Surrogate-model predictions for materials that may not exist (not first-principles results)

Calculations on amorphous Si77Al16La7 oxynitride with 36% N with ML-DFT (r2SCAN) (remark: a learned potential made the glass) yield a formation energy of -2.3 eV/atom.
Calculations on the (11-2) surface of Ba2Pd3PtTl2Au2 (space group Pm) with an ML model of the study of adsorption in HSE06+D4 (starting from r2SCAN's structures) yield an adsorption energy of O by HSE06+D4 of 0.8 eV.
Calculations on Se on As's site in Cs7NbIn3As5 (space group P-1) (in the growth that favours it most) with ML-r2SCAN with HSE06 band edges (remark: further charges may be stable) yield a formation energy with Fermi level in mid gap of 0.8 eV.
Calculations on Zn0.4375Cd0.5625Se/In0.125Al0.5Ga0.375As0.25Sb0.75 on InP(001) with ML-HSE06 + SOC (remark: this method failed a lab check) yield a hole barrier from the first layer into the second of -1.4 eV.
Calculations on the (1 0 3) surface of LaTh (space group P4/mmm) with ML-RPBE yield an adsorption energy of H by RPBE of -0.7 eV.
With ML-DFT (r2SCAN), we obtain for O5PdSrTi (space group C2/c) a formation energy of -2.3 eV/atom.
Calculations on Cs2Te6Th3 (space group C2/m) with ML-DFT (r2SCAN) yield a phonon-limited resistivity at 300 K of 222 μΩ cm.
Calculations on the (14-50) surface of Cu3Rh4 (space group R-3) with ML-RPBE yield an adsorption energy of O by RPBE of 0.5 eV.